These calculated values have been blurred a little, so none is exact

GaN in P63mc, Sn migration by the interstitial mechanism, wurtzite, charge +2
functional: approximate HSE06
migration energy for two-dimensional diffusion in the (0 0 1) plane: 1.54 eV

4H-silicon carbide, Cr interstitial migration, q=0
functional: approximate r2SCAN
remark: At the highest saddle the closed shell isn't the lowest electronic state; If the spin changes on the way, to 2 unpaired electrons, the barrier in r2SCAN in the smaller cell could be as low as 3.01 eV; If the spin changes on the way, to 4 unpaired electrons, the barrier in r2SCAN could be as low as 2.60 eV; If the spin changes on the way, to 4 unpaired electrons, the barrier in HSE06 could be as low as 2.50 eV
migration energy for two-dimensional diffusion in the (0 0 1) plane: 3.78 eV